Estimates for ideal, clean interfaces

Task: estimate the surrogate r2SCAN+rVV10 result for P21/c TaON(100) on R-3m B(01-12).
Answer: W<sub>sep</sub> 2.95 J/m²

Task: estimate the surrogate r2SCAN+rVV10 result for the NbB<sub>2</sub>(10-11)/monoclinic Ga<sub>2</sub>O<sub>3</sub>(100) interface (remark: this method failed a lab check: work of separation).
Answer: W<sub>sep</sub> 0.8 J/m²

Q: What does surrogate r2SCAN+rVV10 give for the YSe(100)/NbAu<sub>2</sub>(10-11) interface?
A: The W<sub>sep</sub> is 2 J/m².

Task: estimate the surrogate r2SCAN+rVV10 result for the YPt<sub>2</sub>(100)/Ta<sub>3</sub>AlC<sub>2</sub>(0001) interface.
Answer: W<sub>sep</sub> 4.22 J/m²

Task: estimate the surrogate r2SCAN+rVV10 result for the BaAg<sub>5</sub>(11-21)/Nb<sub>5</sub>Te<sub>4</sub>(100) interface.
Answer: W<sub>sep</sub> 0.64 J/m²

Task: estimate the surrogate r2SCAN+rVV10 result for the TiO<sub>2</sub>(100) [P4<sub>2</sub>/mnm]/LaNbO<sub>4</sub>(010) interface.
Answer: W<sub>sep</sub> 0.69 J/m²

Q: What does surrogate r2SCAN+rVV10 give for the Lu(0001)/InP(110) interface (remark: this method failed a lab check: work of separation)?
A: The W<sub>sep</sub> is 2.44 J/m².

Q: What does surrogate r2SCAN+rVV10 give for the CoGa<sub>3</sub>(111)/IrO<sub>2</sub>(100) interface?
A: The W<sub>sep</sub> is 2.81 J/m².

Q: What does surrogate r2SCAN+rVV10 give for P4/nmm HfSiS(001) on Pnma Ni2Si(001)?
A: The W<sub>sep</sub> is 1.33 J/m².

Q: What does surrogate r2SCAN+rVV10 give for P63mc AlN(0001)A on R-3m B6P(0001)?
A: The W<sub>sep</sub> is 5.23 J/m².

Task: estimate the surrogate r2SCAN+rVV10 result for Nb(110) in contact with TaN-terminated tungsten carbide-structured TaN(10−11) (remark: this method has passed no lab check, and failed one on pairs that react).
Answer: W<sub>sep</sub> 4.58 J/m²

Task: estimate the surrogate r2SCAN+rVV10 result for the Ti<sub>3</sub>Al(0001)/YCu<sub>5</sub>(0001) interface.
Answer: W<sub>sep</sub> 4.02 J/m²